Output of a DFT surrogate.

compound, space group, system, theory, remark, result
Ti4GeTe8, R3m, -, ML-r2SCAN+rVV10, -, shear modulus 22.3 GPa
BaDy2Se4, Pnma, -, ML-r2SCAN+rVV10, -, hole effective mass 0.74 m₀
Sr2GaGeN, P21/m, Li substituting for Sr (Li(Sr)), ML-hybrid DFT (HSE06), further charges may be stable, acceptor ionization energy (-1/0) 0.00 eV
interface between a-Ta0.9La0.1O2.4 and Ge, -, -, ML-r2SCAN with hybrid band edges, a learned potential made the glass; this method failed a lab check, barrier height for electrons going from Ge to Ta0.9La0.1O2.4 1.73 eV
Al(001) deposited on Al-terminated Ti2AlN(0001), -, -, ML-r2SCAN+rVV10, this method failed a lab check, work of separation W_sep 2.26 J m⁻²
Bi(0001) contact to 1L-MoTe2, -, -, ML-r2SCAN+rVV10, -, unrelaxed work of separation W_sep 0.30 J m⁻²
Zn2GaSbO6, I4/m, at 300 K, ML-DFT (r2SCAN), -, isotope-pure lattice thermal conductivity (LTC) 5.3 W m-1 K-1
SrV2O6, C2/c, -, ML-DFT (r2SCAN), -, static k value 6.9
ZrNi2Si2 on top of CdTe(110), -, -, ML-DFT (r2SCAN), -, interface energy 1.16 J m⁻²
Ba5AgAl2, I4/mcm, -, ML-DFT (r2SCAN), -, shear modulus 7.1 GPa
Ti5SnSb3, P63/mcm, -, ML-DFT (r2SCAN), -, predicted band gap Eg 0.00 eV
GdCo, Cmcm, (110) slab, ML-DFT (r2SCAN), -, work function 2.61 eV
Cd6Ag6Sn3Te10S5, P-42m, "(201) slab, from the bulk band edges", ML-r2SCAN+rVV10, -, ionization potential (IP) 5.35 eV
amorphous SiO2/HfO2 stack with an oxide layer whose cations are 75% polonium and 25% cesium, -, -, ML-DFT (r2SCAN), a learned potential made the glass; this method failed a lab check; the HfO2 is largely crystalline, ΔVth -1.267 V
Cr(110) deposited on BP(110), -, -, ML-r2SCAN+rVV10 with HSE06 band edges, -, Ec − EF at the interface 1.21 eV
CaAgScSe3, P21/m, -, ML-hybrid DFT (HSE06), -, predicted band gap Eg 1.27 eV
Sr2CuTeO6, P-1, -, ML-r2SCAN and HSE06, -, ε_inf 3.81
Cu2ZnSiTe3S, Cm, Sb substituting for Si (Sb(Si)), ML-hybrid DFT (HSE06), further charges may be stable, transition level ε(0/+1) measured from the VBM 0.41 eV
"Ta2Ni on Si(001), with segregated Te", -, -, ML-r2SCAN with HSE06 band edges, this method failed a lab check, Ec − EF at the interface 0.37 eV
Ag(111) deposited on BiI3(0001), -, -, ML-r2SCAN+rVV10 with HSE06 band edges, this method failed a lab check, Ec − EF at the interface -0.36 eV
Hf3PGe2, P-1, -, ML-DFT (r2SCAN), -, electron-phonon resistivity at 300 K 34.9 micro-ohm cm
Ce(001) deposited on C-terminated W2C(110), -, -, ML-r2SCAN+rVV10, this method failed a lab check, work of separation W_sep 3.56 J m⁻²
Cu3Al gate electrode on a-HfO2, -, -, ML-DFT (r2SCAN), a learned potential made the glass, unrelaxed work of separation 1.61 J m⁻²
CuSe3O9, Cc, -, ML-DFT (r2SCAN), -, conduction-band effective mass 16.4 m₀